These calculated values have been blurred a little, so none is exact.

Note on monolayer MoSSe (Se side down) on Tl(10-10) (remark: this method failed a lab check: a barrier's change between two contacts, against spectra): Schottky barrier to the conduction band with approximate r2SCAN+rVV10 with HSE06 band edges is 0.8 eV.
Q: What is the approximate r2SCAN+rVV10 with HSE06 band edges ΔE_c (Cs₂TeBr₆ relative to Bi₂Te₃) for a cubic Cs₂TeBr₆(111)/rhombohedral Bi₂Te₃(0001) junction? A: about 0.61 eV.
Going by approximate dielectric-dependent hybrid+SOC, the ΔE_c (β-Al₀.₅Ga₁.₅O₃ relative to β-Al₁.₂₅Ga₀.₇₅O₃) for the interface of β-(AlₓGa₁₋ₓ)₂O₃ (x = 0.625) with β-(AlₓGa₁₋ₓ)₂O₃ (x = 0.25), coherently strained to (2̄01)-oriented β-Al₁.₂₅Ga₀.₇₅O₃ should be about -0.8 eV.
Note that the approximate HSE06 metastable charge-state transition level (0/-) under the CBM for a silicon–silicon defect pair (Si(N)–Si(N)) in β-N₄Si₃ (P6₃/m) is about 0.38 eV.
The approximate r2SCAN+rVV10 with HSE06 band edges prediction for the Schottky barrier to the conduction band of monolayer SnS on Nb2CS2 (remark: this method failed a lab check: a barrier's change between two contacts, against spectra) is about 1.80 eV.
The approximate r2SCAN data give the segregation energy E_seg from the Si₀.₂₅Ge₀.₇₅ interior for the Ge/Si₀.₂₅Ge₀.₇₅(001) heterojunction with an interfacial Ge or Si atom replaced by Pb (0.79×10¹⁴ per cm²) (remark: the alloy is an ordered stand-in) as about -0.03 eV.
The approximate r2SCAN data give the E_seg,min for Os solute in Au at 900 K as about -0.08 eV.
Going by approximate r2SCAN+rVV10 with HSE06 band edges, the ΔE_c (SrCO₃ relative to LaAlO₃) for an orthorhombic SrCO₃(101)/rhombohedral LaAlO₃(011̄2) junction should be about -0.1 eV.
Approximate r2SCAN lowest total energy found for defects 4.51 Å apart minus that of the nearest pair in the 0 charge state for an oxygen–lanthanum defect pair (O(F)–La(Ca)) in calcium fluoride (CaF₂) (Fm3̄m): 0.8 eV.
The approximate HSE06 number for the binding energy of the complex (energy cost of separating the pair) for n-type limit, E_F = E_c of a strontium–silicon defect pair (Sr(Hf)–Si(Hf)) in ordered Hf₀.₅Zr₀.₅O₂ (Pc, an ordered alloy) (remark: some electrons of Si_Hf(-2) may be the host's own) is about -0.36 eV.
In this work, the [0 1 0] migration barrier for diffusion of the In(Al)-V(Al) complex in aluminum oxide (Al₂O₃) (C2/m, θ-phase, -3 charge state) at the approximate r2SCAN level is 2.71 eV.
In this work, the ΔE_c (In₀.₅Ga₀.₅As₀.₃₁₂₅P₀.₆₈₇₅ relative to AlAs) for AlAs/In0.5Ga0.5As0.3125P0.6875 on AlAs(001) at the approximate HSE06+SOC level is 0.2 eV.
The value we adopt for the approximate HSE06 charge-state transition level (0/4-) referenced to the VBM of Ti vacancy in rutile TiO2 (P42/mnm) (remark: sensitive to the host's soft mode; the host may rearrange around v_Ti(0)) is about 0.83 eV.
Turning to monoclinic Hf₂Te(001) on trigonal Ge₂Sb₂Te₅(0001) (remark: this method failed a lab check: a barrier's change between two metals on one substrate), the approximate r2SCAN+rVV10 with HSE06 band edges Schottky barrier to the conduction band amounts to about -0.72 eV.
The metastable charge-state transition level (4+/3+) referenced to the VBM for S on O's site next to Sc on Hf's site in monoclinic HfO2 (P21/c) (remark: a level of S_O–Sc_Hf may be missing), according to approximate HSE06, is 0.85 eV.
Based on approximate r2SCAN+rVV10 with HSE06 band edges, the ΔE_c (C relative to ZrSe₂) for Fd-3m C(111) on P-3m1 ZrSe2(0001) is estimated at about 4.00 eV.
For a rhombohedral Ba₃Nb₂O₈(011̄2)/perovskite LaRhO₃(001) junction, approximate r2SCAN+rVV10 with HSE06 band edges gives the ΔE_v (Ba₃Nb₂O₈ relative to LaRhO₃) as about -2.1 eV.
